Estimates from a network trained on simulations for real and hypothetical materials (not simulated directly)

KTaCl6 (C2/c); ML-r²SCAN and r²SCAN+rVV10; electronic permittivity: 3.3
monoclinic Ag₂CdSiTeS₃ (Cm); ML-r²SCAN; electronic permittivity by r2SCAN: 6.7
rhombohedral SrMn₂TeO₆ (R3); ML-HSE; electronic permittivity: 3.8
Li2Ca3Al2SnO9 (Ima2); ML-r²SCAN; electronic permittivity: 3.3
tetragonal LiSbO₃ (lithium antimonate) (I4₁); ML-r²SCAN; electronic permittivity by r2SCAN: 3.3
tetragonal CuAlSnS₄ (I4̄); ML-r²SCAN; electronic permittivity by r2SCAN: 6.6
rhombohedral SiO₂S (R3̄m); ML-HSE; electronic permittivity: 3.1
Ca2OBr2 (Ibam); ML-HSE; electronic permittivity: 3.3
triclinic Gd₈Lu₇YO₂₄ (P1̄); ML-r²SCAN; electronic permittivity by r2SCAN: 4.2
rhombohedral Rb₃Ba₉YBi₂O₁₈ (R3̄c); ML-r²SCAN; electronic permittivity: 4.0
rhombohedral BiScS₃ (R3c); ML-r²SCAN; electronic permittivity by r2SCAN: 9
orthorhombic GdWO(PO₄) (Pnma); ML-HSE; electronic permittivity: 4.2
Ga4SnSb2S (I-4); ML-r²SCAN; electronic permittivity by r2SCAN: 16
C14H15NO3S (P21); ML-HSE; electronic permittivity: 2.7
hexagonal LiPb₃SiSe₄Br₃ (P6₃); ML-r²SCAN; electronic permittivity by r2SCAN: 6.2
Sr2MoO5 (C2); ML-r²SCAN; electronic permittivity by r2SCAN: 3.4
orthorhombic MnPd₃O₆ (Cmmm); ML-HSE; electronic permittivity: 11
tetragonal Rb₂ZnSnSe₄ (I4̄2m); ML-r²SCAN and r²SCAN+rVV10; electronic permittivity: 5.1
monoclinic Sm₂ZrBi₂C₂O₁₃ (Pc); ML-HSE; electronic permittivity: 4.1
monoclinic C₁₃H₁₄N₄S (Pc); ML-r²SCAN; electronic permittivity by r2SCAN: 3.0
orthorhombic Ba₃Fe₂O₅ (Immm); ML-HSE; electronic permittivity: 4.6
monoclinic Si₂₃CSe₄₈ (C2); ML-r²SCAN; electronic permittivity: 5.1
monoclinic Sb₂SiS₆ (C2/c); ML-r²SCAN; electronic permittivity: 6.8
triclinic Li₁₀Lu₆Ag₃Cl₃O₁₄ (P1̄); ML-HSE; electronic permittivity: 3.5
tetragonal BaMgTe₂ (P4/mmm); ML-HSE06, on the structure from r²SCAN+rVV10; electronic permittivity in HSE06: 6.9
BaSrIn4O6 (P2/m); ML-HSE; electronic permittivity: 4.7
tetragonal Zn₂SiS₄ (I4̄); ML-HSE; electronic permittivity: 5.2
tetragonal CdIn₂SiAs₄ (I4̄2m); ML-r²SCAN; electronic permittivity by r2SCAN: 12
trigonal NdHfSbO₆ (P312); ML-r²SCAN; electronic permittivity: 3.8
orthorhombic LiIn₄CoO₈ (Cmmm); ML-r²SCAN+U and HSE06; electronic permittivity: 4.2
trigonal MnAlP₂Se₂ (P31m); ML-HSE; electronic permittivity: 8
monoclinic CaSnN₂ (P2₁); ML-r²SCAN and r²SCAN+rVV10; electronic permittivity: 5.8